Surrogate-model predictions

- orthorhombic HfO2 [Pca2_1, no. 29], pair made of substitutional Cd on the Hf site and a native O interstitial: ML-estimated HSE06 hybrid DFT (remark: shallow levels aren't counted) (0/2−) transition level above the valence band 1.54 eV
- sapphire (Al2O3), pair made of substitutional Sn on the Al site and substitutional Sn on the Al site: ML-estimated HSE06 hybrid DFT (remark: shallow levels aren't counted) (0/2−) transition level above the valence band 6.24 eV